Rough figures, taken from calculations and perturbed at random.

Here the valence band discontinuity ΔEv (positive if higher in Si3Ge) for P-4m2 Si3Ge(210) [diamond structure (310)] on P-3m1 CaMg2As2(10-11) is given by approximate r2SCAN+rVV10 with HSE06 band edges as 0.4 eV.
Result for a SrCuAs(10-10) (P63/mmc)/SrZrO3(100) (Pm-3m) junction, approximate r2SCAN+rVV10 with HSE06 band edges level, valence band discontinuity ΔEv (positive if higher in SrCuAs): about 3.33 eV.
Using approximate r2SCAN+rVV10 with HSE06 band edges, we find that the valence band discontinuity ΔEv (positive if higher in BaZrO3) for a BaZrO3(100) (Pm-3m)/InGaO3(11-20) (P63/mmc) junction is about -0.34 eV.
We consider a Bi2Te3(0001) (R-3m)/MgAl2C2(0001) (P-3m1) junction, for which the approximate r2SCAN+rVV10 with HSE06 band edges valence band discontinuity ΔEv (positive if higher in Bi2Te3) is about -0.7 eV.
At the approximate r2SCAN+rVV10 with HSE06 band edges level, the valence band discontinuity ΔEv (positive if higher in MgMoN2) for a MgMoN2(0001) (P63/mmc)/ZnO(11-20) (P63mc) junction is about 3.0 eV.
The approximate r2SCAN+rVV10 with HSE06 band edges data give the valence band discontinuity ΔEv (positive if higher in SiS2) for a SiS2(100) (Ibam)/SrMg2N2(0001) (P-3m1) junction as -2.91 eV.
The valence band discontinuity ΔEv (positive if higher in Bi2O3) obtained with approximate r2SCAN+rVV10 with HSE06 band edges for a Bi2O3(10-1) (P21/c)/Si(100) (Fd-3m) junction is about -1.53 eV.
The approximate r2SCAN+rVV10 with HSE06 band edges functional places the valence band discontinuity ΔEv (positive if higher in ZnSiAs2) for I-42d ZnSiAs2(110) on P-3m1 CaI2(0001) at about 1.92 eV.
We consider F-43m DyNiSb(100) on P4/nmm LaOF(001) (remark: 4f levels left out), for which the approximate r2SCAN+rVV10 with HSE06 band edges valence band discontinuity ΔEv (positive if higher in DyNiSb) is 4.20 eV.
Going by approximate r2SCAN+rVV10 with HSE06 band edges, the valence band discontinuity ΔEv (positive if higher in HfSiO4) for I41/amd HfSiO4(101) on I-42d MgSiAs2(110) should be -4.0 eV.
Approximate r2SCAN+rVV10 with HSE06 band edges | a BN(0001) (P63/mmc)/RuP2(010) (Pnnm) junction | valence band discontinuity ΔEv (positive if higher in BN) | about -0.90 eV
The valence band discontinuity ΔEv (positive if higher in Sb2S3) for a Sb2S3(100) (Pnma)/ScF3(100) (Pm-3m) junction, according to approximate r2SCAN+rVV10 with HSE06 band edges, is about 5.2 eV.
The approximate r2SCAN+rVV10 with HSE06 band edges prediction for the valence band discontinuity ΔEv (positive if higher in GeTe) of a GeTe(11-20) (R3m)/BeO(11-20) (P63mc) junction is about 4.1 eV.
Approximate r2SCAN+rVV10 with HSE06 band edges puts the valence band discontinuity ΔEv (positive if higher in AlSb) for F-43m AlSb(110) on Fddd Sc2Se3(001) at 0.56 eV.
The value we adopt for the approximate r2SCAN+rVV10 with HSE06 band edges valence band discontinuity ΔEv (positive if higher in SrGd2O4) of Pnma SrGd2O4(001) on P42/mnm SnO2(110) (remark: 4f levels left out) is 1.80 eV.
With approximate r2SCAN+rVV10 with HSE06 band edges, the valence band discontinuity ΔEv (positive if higher in YCuO2) for P63/mmc YCuO2(10-10) on P4/n SrBr2(100) is about 0.9 eV.
When an Al2O3(100) (C2/m)/WSe2(0001) (P63/mmc) junction is treated with approximate r2SCAN+rVV10 with HSE06 band edges, the valence band discontinuity ΔEv (positive if higher in Al2O3) is -2.65 eV.
Based on approximate r2SCAN+rVV10 with HSE06 band edges, the valence band discontinuity ΔEv (positive if higher in Sr3SiO5) for a Sr3SiO5(101) (P4/ncc)/Cs2PtCl6(111) (Fm-3m) junction is estimated at about 1.30 eV.
